Rough figures, taken from calculations and perturbed at random

{"compound": "4H-SiC", "system": "Sc_Si-V_C pair", "method": "approximate HSE06", "thermodynamic charge transition level (-1/-2) from the valence band [eV]": 3.12}